Machine-learning estimates

With ML-r²SCAN, we obtain for Ba2CuCaO4 (P4/mmm) an energy separation to the next valence band of the same spin of 0.44 eV. With ML-r2SCAN+U, we obtain for UPuO4 (R-3m) an energy separation to the next valence band of the same spin of 0.14 eV. Calculations on CoYB5O10 (#14) with ML-r2SCAN+U yield an energy separation to the next valence band of the same spin of 0.00 eV. With ML-r²SCAN, we obtain for Cr2Li2SeS3 (#18) an energy separation to the next valence band of the same spin of 0.01 eV. With ML-r2SCAN+U+rVV10, we obtain for MnNa2Br2Cl2 (#156) an energy separation to the next valence band of the same spin of 0.01 eV. Calculations on Ta4FeBaO12 (#65) with ML-r2SCAN+U yield an energy separation to the next valence band of the same spin of 1.21 eV. With ML-r2SCAN+rVV10, we obtain for C30H24Cl2CuN4O2 (#2) an energy separation to the next valence band of the same spin of 0.28 eV. Calculations on NiBe2BaCl8 (#12) with ML-r2SCAN+U yield an energy separation to the next valence band of the same spin of 0.04 eV. Calculations on CsGd(SO4)2 (P21212) with ML-r²SCAN yield an energy separation to the next valence band of the same spin of 0.00 eV. Calculations on AuCo2FeF12 (#1) with ML-r²SCAN yield an energy separation to the next valence band of the same spin of 0.10 eV. Calculations on Gd5Sb2O10Br (#12) with ML-r²SCAN yield an energy separation to the next valence band of the same spin of 0.09 eV. With ML-r2SCAN+U, we obtain for SbZnFeO5 (#14) an energy separation to the next valence band of the same spin of 0.00 eV. Calculations on RbNpNbO6 (Imma) with ML-r²SCAN yield an energy separation to the next valence band of the same spin of 0.06 eV. With ML-r²SCAN, we obtain for Cs2Np2PSe2S2F7 (P-1) an energy separation to the next valence band of the same spin of 0.02 eV. Calculations on Mn4Pd2Zn3O12 (#156) with ML-r2SCAN+U yield an energy separation to the next valence band of the same spin of 0.03 eV. Calculations on CdCuAg2F6 (#14) with ML-r2SCAN+U yield an energy separation to the next valence band of the same spin of 0.00 eV. Calculations on Ru2NaCs3O8 (#164) with ML-r²SCAN yield an energy separation to the next valence band of the same spin of 0.00 eV. With ML-r2SCAN+U, we obtain for Cr2Y2O7 (#12) an energy separation to the next valence band of the same spin of 0.02 eV. Calculations on GaGdNa2Ge4O12 (#15) with ML-r²SCAN yield an energy separation to the next valence band of the same spin of 0.01 eV. With ML-r2SCAN+U, we obtain for Cu2SiO4 (#13) an energy separation to the next valence band of the same spin of 0.00 eV. Calculations on CuCr2F10N2 (#14) with ML-r2SCAN+U yield an energy separation to the next valence band of the same spin of 0.00 eV. With ML-r2SCAN+U+rVV10, we obtain for Mn2PbCs3Br9 (#156) an energy separation to the next valence band of the same spin of 0.12 eV. Calculations on Mn2Lu2O5 (#2) with ML-r2SCAN+U yield an energy separation to the next valence band of the same spin of 0.04 eV. With ML-r²SCAN, we obtain for K6Cu9P8O32 (#2) an energy separation to the next valence band of the same spin of 0.02 eV. Calculations on NiHgMg30O32 (#123) with ML-r2SCAN+U yield an energy separation to the next valence band of the same spin of 0.13 eV. Calculations on VCs2Se4Cl2 (#69) with ML-r2SCAN+U+rVV10 yield an energy separation to the next valence band of the same spin of 0.22 eV. Calculations on NiLi6Br8 (#225) with ML-r2SCAN+U yield an energy separation to the next valence band of the same spin of 0.01 eV. Calculations on Ru2Fe2Ba8O13 (#12) with ML-r2SCAN+U yield an energy separation to the next valence band of the same spin of 0.02 eV. With ML-r2SCAN+U+rVV10, we obtain for Mn2CaRb3Cl9 (#164) an energy separation to the next valence band of the same spin of 0.00 eV. With ML-r2SCAN+U, we obtain for HfCrBe2O6 (#87) an energy separation to the next valence band of the same spin of 0.01 eV. Calculations on CeLiRb2F6 (#225) with ML-r2SCAN+U yield an energy separation to the next valence band of the same spin of 2.28 eV. Calculations on Cs4ReO5 (P-1) with ML-r²SCAN yield an energy separation to the next valence band of the same spin of 1.64 eV.